A machine-learned model estimated all of the following values to approximate the stated functional; they are not calculations or measurements. Some random noise has been added.

The predicted pairing energy (neutral pair from neutral constituents, positive means attraction) for Zr-site Sc complexed with Zr-site Al in monoclinic O₂Zr (P2₁/c, No. 14), using ML-predicted DFT-HSE06, is 0.3 eV.
We consider a missing copper atom neighboring a substitutional beryllium impurity at the copper site in cuprite (Cu2O), for which the ML-predicted DFT-HSE06 complex binding energy (positive if bound) for neutral pair from neutral constituents is 2.43 eV.
As for substitutional W on the B site neighboring substitutional Y on the B site (W_B–Y_B) in h-boron nitride, the E_bind (neutral pair from neutral constituents, positive means attraction) with ML-predicted DFT-HSE06 comes out at 1.50 eV.
ML-predicted DFT-HSE06 puts the Eb for neutral defects (energy released on pairing) for Mg on La's site next to Ru on La's site in hexagonal La2O3 (P-3m1) at 0.87 eV.
